Q: What does ML-r2SCAN+rVV10 give for amorphous La43Al31Hf26 oxide (remark: a learned potential made the glass)?
A: The formation energy is -3.62 eV/atom.